{"formula": "PrSnNbO₆", "sg": "P3̄1c, No. 163", "xc": "ML-r²SCAN", "remark": "4f levels left out", "estimated dE_g/d ln V [eV]": -1.9}
{"formula": "KCa(NH₂)₃", "sg": "C2/c, No. 15", "xc": "ML-r²SCAN", "estimated dE_g/d ln V [eV]": -2.9}
{"formula": "C₈H₂₁O₄PS", "sg": "P1̄, No. 2", "xc": "ML-r²SCAN+rVV10", "estimated dE_g/d ln V [eV]": -2.6}
{"formula": "Y₄FeCo₃S₁₂", "sg": "C2/m, No. 12", "xc": "ML-r²SCAN+rVV10", "estimated dE_g/d ln V [eV]": 1.5}
{"formula": "C₆H₁₅MnF₆Zr₃P", "sg": "P1̄, No. 2", "xc": "ML-r²SCAN+rVV10", "estimated dE_g/d ln V [eV]": 1.4}
{"formula": "Ba₂Nb₃WO₁₂", "sg": "R3̄m, No. 166", "xc": "ML-r²SCAN+U", "estimated dE_g/d ln V [eV]": -0.9}
{"formula": "Mg₂InAc₃S₈", "sg": "R3̄m, No. 166", "xc": "ML-r²SCAN", "estimated dE_g/d ln V [eV]": -1.6}
{"formula": "CdIBr", "sg": "P4₂/mcm, No. 132", "xc": "ML-r²SCAN+rVV10", "estimated dE_g/d ln V [eV]": 1.1}
{"formula": "Si₁₄H₁₃AgF₆N₅P", "sg": "P1̄, No. 2", "xc": "ML-r²SCAN+rVV10", "estimated dE_g/d ln V [eV]": 1.8}
{"formula": "Ba₄LuSbO₈", "sg": "Cmmm, No. 65", "xc": "ML-r²SCAN", "estimated dE_g/d ln V [eV]": -3.2}
{"formula": "B₂₂P₃S₄", "sg": "P3̄m1, No. 164", "xc": "ML-r²SCAN", "estimated dE_g/d ln V [eV]": 3.0}
{"formula": "Si11H16N2O6Zn", "sg": "P1", "xc": "ML-r²SCAN+rVV10", "estimated dE_g/d ln V [eV]": 1.3}
{"formula": "Ba₄Nb₂SeO₁₂", "sg": "R3m, No. 160", "xc": "ML-r²SCAN", "estimated dE_g/d ln V [eV]": -2.1}
{"formula": "Cu₂Pb₅NH₄SeCl", "sg": "Pc, No. 7", "xc": "ML-r²SCAN", "estimated dE_g/d ln V [eV]": 1.5}
{"formula": "KNaCuV₂O₇", "sg": "P2₁/c, No. 14", "xc": "ML-r²SCAN", "estimated dE_g/d ln V [eV]": 0.6}
{"formula": "SrTiTeO₆", "sg": "P3̄1c, No. 163", "xc": "ML-r²SCAN", "estimated dE_g/d ln V [eV]": -1.5}
{"formula": "Mn₃Ga₂Si₃O₁₂", "sg": "Ia3̄d, No. 230", "xc": "ML-r²SCAN+U", "estimated dE_g/d ln V [eV]": -5.4}
{"formula": "Sr3MgCdTe5Se6", "sg": "P21/c", "xc": "ML-r²SCAN+rVV10", "estimated dE_g/d ln V [eV]": 1.4}
{"formula": "CaZn₂Ag₆W₆O₂₄", "sg": "P1̄, No. 2", "xc": "ML-r²SCAN", "estimated dE_g/d ln V [eV]": 1.6}
{"formula": "K₆HgSe₄", "sg": "P6₃mc, No. 186", "xc": "ML-r²SCAN+rVV10", "estimated dE_g/d ln V [eV]": -0.2}
{"formula": "C₄H₁₂N₄O₇Zn", "sg": "P1̄, No. 2", "xc": "ML-r²SCAN+rVV10", "estimated dE_g/d ln V [eV]": 0.6}
{"formula": "(NF4)2W4O13", "sg": "P-1", "xc": "ML-r²SCAN+rVV10", "estimated dE_g/d ln V [eV]": 0.3}
{"formula": "ZnFe₃SnF₁₁", "sg": "P1, No. 1", "xc": "ML-r²SCAN+U", "estimated dE_g/d ln V [eV]": -0.1}
{"formula": "CuGe31O32", "sg": "Pm-3m", "xc": "ML-r²SCAN", "estimated dE_g/d ln V [eV]": 0.9}